Surrogate-model predictions

| compound | theory | remark | separation work [J/m2] |
|---|---|---|---|
| TaB₂(101̄1) (P6/mmm)/Tb(101̄1) (P6₃/mmc) interface | ML-r2SCAN+rVV10 | - | 3.17 |
| BaNbO₃(111) (Pm3̄m)/Ru(0001) (P6₃/mmc) interface | ML-r2SCAN+rVV10 | - | 3.58 |
| NbAs(001) (I4₁md)/Ti₂InN(0001) (P6₃/mmc) interface | ML-r2SCAN+rVV10 | - | 4.36 |
| Ge₂Sb₂Te₅(0001) (P3̄m1)/DyCl₃(010) (Cmcm) interface | ML-r2SCAN+rVV10 | - | 0.2 |
| CaTiO₃(010) (Pnma)/NdSF(001) (P4/nmm) interface | ML-r2SCAN+rVV10 | - | 1.29 |
| MoSi₂(001) (I4/mmm)/ScAl₃(110) (Pm3̄m) interface | ML-r2SCAN+rVV10 | - | 2.81 |
| WP₂(021) (Cmc2₁)/ThGe(100) (Fm3̄m) interface | ML-r2SCAN+rVV10 | - | 1.81 |
| TiW(100) (Fd3̄m) [bcc (100)]/HfTe₃(001) (P2₁/m) interface | ML-r2SCAN+rVV10 | - | 2.15 |
| HoHg(111) (Pm3̄m)/CrO₂(101) (P4₂/mnm) interface | ML-r2SCAN+rVV10 | - | 4.31 |
| TiSi₂(010) (Cmcm)/ScRh₃(100) (Pm3̄m) interface | ML-r2SCAN+rVV10 | - | 5.39 |
| W₂B(101) (I4/mcm)/PtSe₂(0001) (P3̄m1) interface | ML-r2SCAN+rVV10 | - | 1.84 |
| Ti₃AlN(111) (Pm3̄m)/B₆P(0001) (R3̄m) interface | ML-r2SCAN+rVV10 | this method failed a lab check: work of separation | 4.79 |
| Rb₂TeCl₆(111) (Fm3̄m)/BaSnF₆(112̄0) (R3̄) interface | ML-r2SCAN+rVV10 | - | 0.33 |
| NbAs(001) (I4₁md)/Ca₂ZnN₂(110) (I4/mmm) interface | ML-r2SCAN+rVV10 | this method failed a lab check: work of separation | 3 |
| Co₂AlSi₂(0001) (P3̄m1)/ZrN(100) (Fm3̄m) interface | ML-r2SCAN+rVV10 | - | 2.45 |
| Co₂Al₉(001) (P2₁/c)/NaCl(100) (Fm3̄m) interface | ML-r2SCAN+rVV10 | this method failed a lab check: work of separation | 0.34 |
| VTc(110) (Pm3̄m)/ZnSnAs₂(110) (I4̄2d) interface | ML-r2SCAN+rVV10 | this method failed a lab check: work of separation | 2.8 |
| VB₂(101̄2) (P6/mmm)/TaO₂(100) (P4₂/mnm) interface | ML-r2SCAN+rVV10 | - | 1.98 |
| Im-3m Ta(110) on Pmn21 Cu2ZnSiS4(110) | ML-r2SCAN+rVV10 | this method failed a lab check: work of separation | 2.13 |
| Cu₃Sn(100) (Pmmn)/NbPd₃(001) (I4/mmm) interface | ML-r2SCAN+rVV10 | - | 3.4 |
| PdSi(011) (Pnma)/Ir₃Si₄(100) (Pnma) interface | ML-r2SCAN+rVV10 | - | 3.3 |
| ZrB₂(101̄1) (P6/mmm)/WSi₂(110) (I4/mmm) interface | ML-r2SCAN+rVV10 | - | 3.8 |
| CdSnAs₂(100) (I4̄2d)/Cu₂CdSnTe₄(001) (I4̄2m) interface | ML-r2SCAN+rVV10 | - | 0.55 |
| ZrC(100) (Fm3̄m)/Ta(110) (Im3̄m) interface | ML-r2SCAN+rVV10 | - | 3.6 |